# Machine-learning estimates for known or invented materials (not calculations)

La4YScCu12 (P6/mmm) by ML-DFT-r2SCAN => K_0 76 GPa
Ba2ZrO4 (Pbam) by ML-r2SCAN, quasi-harmonic to first order => mean linear thermal expansion coefficient at 300 K from r2SCAN 11.7 ppm/K
amorphous In56P44 oxide by ML-r2SCAN+rVV10 (remark: a learned potential made the glass) => density ρ 4.86 g/cm^3
melt-quenched amorphous 70SiO2-30MgO (mol%) by an ML model of a learned potential => density ρ 2.39 g/cm^3
interface of BaTiO3 with LaScO3 grown on SrTiO3(001) by an ML model of a dielectric-dependent hybrid + spin-orbit coupling (remark: this method failed a lab check) => valence-band offset (BaTiO3 minus LaScO3) 0.22 eV
C12H8Hg2I4N6 (11-1) (P-1), from the bulk band edges by ML-r2SCAN+rVV10 => valence band maximum below the vacuum level 6.13 eV
amorphous Si11As7Te75S7 by ML-r2SCAN+rVV10 (remark: a learned potential made the glass) => E 17.9 GPa
Sr3La3ErO9 (P1) by ML-DFT-r2SCAN => r2SCAN electronic dielectric constant 3.85